Estimated by a model fitted to DFT

surrogate HSE06 run on β-Ga2O3, nearest-neighbour configuration of one Ta atom in place of a host Ga atom and the F_O substitutional defect finished: fixed-charge binding energy (q = +2) = -0.56 eV
ML-HSE06 run on polar orthorhombic HfO2, nearest-neighbor pair of Si at a Hf site and S at an O site finished: complex binding energy for total charge 0 = 1.74 eV
ML-estimated HSE06 run on monoclinic ZrO2, Li_Zr-Mg_Zr pair finished: pair binding energy at total charge 0 = 1.13 eV
ML-predicted HSE06 run on theta-Al2O3, 1NN complex of Ge at a site normally held by Al with F substituting for O finished: binding energy (positive if they attract) (F_O(+1) + Ge_Al(-1) → F_O–Ge_Al(0)) = 1.8 eV
estimated HSE06 run on wurtzite GaN, Mn_Ga-Sb_Ga complex finished: pair binding energy at total charge +3 = -0.63 eV